Machine-learning estimates, not calculations

formula & functional & remark & result \\
\hline
film of monoclinic Te$_{2}$O$_{5}$(001) on tetragonal ZnF$_{2}$(101) & ML-estimated r2SCAN+rVV10 & - & separation work 0.96 J/m2 \\
Li(110) on top of Ca-ended CaTiO$_{3}$(010) & ML-estimated r2SCAN+rVV10 & this method failed a lab check: a work of adhesion's change between two substrates & ideal work of separation (W$_{sep}$) 1.02 J/m2 \\
film of L12 NbIr$_{3}$(110) on AuCu3-type TmIn$_{3}$(100) & ML-estimated r2SCAN+rVV10 & - & separation work 3.95 J/m2 \\
Fe(110) on Ti5Si3(10−10) (Mn5Si3 structure) & ML-estimated r2SCAN+rVV10 & this method has passed no lab check, and failed one on pairs that react & ideal work of separation (W$_{sep}$) 4.52 J/m2 \\
film of hexagonal Nb$_{2}$AlC(0001) on orthorhombic HfTe$_{5}$(021) & ML-estimated r2SCAN+rVV10 & - & separation work 2.66 J/m2 \\
Fm-3m Au(111) on Im-3m Cs(110) & ML-estimated r2SCAN+rVV10 & - & separation work 1.13 J/m2 \\
Cu(001) on top of baddeleyite-structured HfO$_{2}$(001) & ML-estimated r2SCAN+rVV10 & this method failed a lab check: a work of adhesion's change between two substrates & ideal work of separation (W$_{sep}$) 1.28 J/m2 \\
film of monoclinic MoO$_{2}$(100) on TiSi$_{2}$(010) [Fddd] & ML-estimated r2SCAN+rVV10 & - & separation work 1.78 J/m2 \\
film of cubic Pd$_{3}$Sn(111) on cubic YZn(111) & ML-estimated r2SCAN+rVV10 & - & separation work 2.86 J/m2 \\
film of hexagonal NbAu$_{2}$(10-10) on cubic TiW(110) [bcc (110)] & ML-estimated r2SCAN+rVV10 & - & separation work 4.61 J/m2 \\
P6422 TaSi2(0001) on P63/mmc Nb2GaC(0001) & ML-estimated r2SCAN+rVV10 & - & separation work 5.15 J/m2 \\
film of monoclinic Ni$_{3}$Sn$_{4}$(20-1) on cubic Nb$_{3}$Sn(100) & ML-estimated r2SCAN+rVV10 & - & separation work 3.11 J/m2 \\